Properties predicted by machine learning for possibly hypothetical materials:

We ran ML-r2SCAN on the (100) surface of Ga2Ir (Fm-3m, no. 225) and found that its γ_surf is 1.33 J m-2.
We ran ML-r2SCAN+rVV10 on amorphous Sb18Te73Se9 (remark: a learned potential made the glass) and found that its formation energy E_f is 0.05 eV atom⁻¹.
When trigonal CaMg2As2(0001) on a cubic SrTiO3(100) substrate is calculated with ML-r2SCAN+rVV10 with HSE06 band edges, the ΔE_v (CaMg2As2 relative to SrTiO3) is 3.01 eV.
When crystalline CoIrCd2 on amorphous Al2O3 with 4.5 O/nm² between them is calculated with ML-r2SCAN (remark: a learned potential made the glass; this method failed a lab check), the effective work function (EWF) is 5.19 eV.
We ran ML-r2SCAN+rVV10 on the N-terminated ε-Fe2N-structured Ta2N(11−21)–Pd(001) interface (remark: this method failed a lab check) and found that its W_sep is 3.17 J m-2.
We ran ML-r2SCAN+D3 on glassy Si19As13Se68 (remark: a learned potential made the glass) and found that its energy of formation is -0.24 eV atom⁻¹.
When the α-Co2Si(100)/zircon-type HfSiO4(110) contact is calculated with ML-r2SCAN+rVV10 with HSE06 band edges (remark: this method failed a lab check), the n-type SBH is 2.52 eV.
We ran ML-r2SCAN on Bi4GaTi3Cs (P63/mmc, no. 194) and found that its intrinsic resistivity at 300 K is 94 μΩ·cm.
We ran ML-r2SCAN+rVV10 on PdNiSb6 (P-4m2, no. 115) and found that its formation energy is -0.13 eV atom⁻¹.
We ran ML-r2SCAN+rVV10 on the ML h-BN/Mo(111) interface and found that its ideal work of separation (unrelaxed) is 0.52 J m-2.
When an In0.7Be0.3O1.35/ML MoTe2 gate stack is calculated with ML-r2SCAN with hybrid band edges (remark: a learned potential made the glass; this method failed a lab check), the conduction-band offset ΔE_c (barrier for electrons) is -0.60 eV.
When Ni_Zn in Zn3TeS2 (Fdd2, no. 43) is calculated with ML-HSE06 (remark: further charges may be stable), the (+/0) defect level above the top of the valence band is 0.01 eV.